Estimated by a model fitted to DFT

diamond cubic Si, Na_i-N_i pair
functional: ML-predicted hybrid DFT (HSE06)
remark: shallow levels aren't counted
(2+/+) double donor level below the conduction band: 1.08 eV

zinc-blende Si0.5Ge0.5, Na_i-V_Si pair, an ordered alloy
functional: surrogate hybrid DFT (HSE06)
remark: shallow levels aren't counted
(-/2-) double acceptor level below the conduction band: 0.41 eV

2H-WSe2 (P63/mmc), O on Se's site next to Ta on W's site
functional: ML-hybrid DFT (HSE06)
remark: shallow levels aren't counted
(0/-) acceptor level above the valence band: 0.07 eV

α-quartz SiO2, migration of the I_O–V_O pair, charge state +1
functional: surrogate hybrid DFT (HSE06)
migration barrier: 4.62 eV

HfZrO4 (Pc), As on Hf's site next to Mn on Zr's site, an ordered alloy
functional: surrogate hybrid DFT (HSE06)
pair binding energy (isolated defects minus complex) for As_Hf^{3-} + Mn_Zr^{3-} -> (As_Hf-Mn_Zr)^{6-}: -0.81 eV

C-type Sc2O3, Cu_i-C_O pair
functional: ML-hybrid DFT (HSE06)
pair binding energy (isolated defects minus complex) for neutral defects: 3.43 eV

wurtzite GaN (P6_3mc, No. 186), Te_N-In_Ga pair
functional: estimated hybrid DFT (HSE06)
pair binding energy (isolated defects minus complex) for In_Ga^{0} + Te_N^{+} -> (In_Ga-Te_N)^{+}: -0.1 eV

zircon-type HfSiO4, Sc_Hf-N_O pair
functional: surrogate hybrid DFT (HSE06)
pair binding energy (isolated defects minus complex) for N_O^{4+} + Sc_Hf^{-} -> (N_O-Sc_Hf)^{3+}: 2.04 eV

ceria (CeO2), F_O-Cl_O pair
functional: ML-predicted hybrid DFT (HSE06)
pair binding energy (isolated defects minus complex) for neutral defects: 0.13 eV

C (Fd-3m), P on C's site next to interstitial Li
functional: surrogate hybrid DFT (HSE06)
pair binding energy (isolated defects minus complex) for neutral defects: 2.61 eV

wurtzite BeO, vanadium interstitial defect paired with a Li interstitial defect
functional: ML-predicted hybrid DFT (HSE06)
remark: shallow levels aren't counted
(-/2-) double acceptor level above the valence band: 8.45 eV

bixbyite In2O3, Zn_i migration, charge state 0
functional: surrogate DFT (r2SCAN)
migration barrier: 0.71 eV

theta-Al2O3 (C2/m, No. 12), V_Al-Ag_Al pair
functional: estimated hybrid DFT (HSE06)
pair binding energy (isolated defects minus complex) for Ag_Al^{2-} + V_Al^{3-} -> (Ag_Al-V_Al)^{5-}: -1.76 eV

baddeleyite-type HfO2, Na_Hf-C_O pair
functional: ML-hybrid DFT (HSE06)
pair binding energy (isolated defects minus complex) for C_O^{2-} + Na_Hf^{3-} -> (C_O-Na_Hf)^{5-}: -2.05 eV

zircon-type ZrSiO4, Be_i migration, charge state +2
functional: estimated hybrid DFT (HSE06)
migration barrier: 0.38 eV

3C-SiC, C_Si-Bi_C pair
functional: ML-predicted hybrid DFT (HSE06)
pair binding energy (isolated defects minus complex) for neutral defects: 2 eV

zinc-blende AlAs (F-43m), La on Al's site next to interstitial Na
functional: surrogate hybrid DFT (HSE06)
pair binding energy (isolated defects minus complex) for La_Al^{0} + Na_i^{+} -> (La_Al-Na_i)^{+}: 0.2 eV

rhombohedral LaAlO3 (R-3c), As on La's site next to interstitial Co
functional: ML-predicted hybrid DFT (HSE06)
remark: shallow levels aren't counted
(-/2-) double acceptor level above the valence band: 4.29 eV

CuAu-type In0.5Ga0.5As, Zn_In-Cl_As pair, an ordered alloy
functional: estimated hybrid DFT (HSE06)
pair binding energy (isolated defects minus complex) for neutral defects: 1.39 eV

InP (F-43m), Ni migration by the interstitial mechanism, zinc-blende, charge 0
functional: ML-predicted DFT (r2SCAN)
migration barrier: 0.75 eV

β-Ga2O3 (C2/m, No. 12), Zr_Ga-Mo_Ga pair
functional: ML-predicted hybrid DFT (HSE06)
pair binding energy (isolated defects minus complex) for Mo_Ga^{+} + Zr_Ga^{+} -> (Mo_Ga-Zr_Ga)^{2+}: -0.3 eV

diamond-cubic Ge (Fd-3m, No. 227), N_Ge-Au_Ge pair
functional: ML-estimated hybrid DFT (HSE06)
remark: shallow levels aren't counted
(-/2-) double acceptor level above the valence band: 0.67 eV

beta-Si3N4 (P63/m), B on Si's site next to Sc on Si's site
functional: estimated hybrid DFT (HSE06)
pair binding energy (isolated defects minus complex) for B_Si^{0} + Sc_Si^{+} -> (B_Si-Sc_Si)^{+}: 1.11 eV

cubic MgO (Fm-3m, No. 225), Hf_Mg-Ga_Mg pair
functional: ML-estimated hybrid DFT (HSE06)
remark: shallow levels aren't counted
(0/-) acceptor level above the valence band: 6.15 eV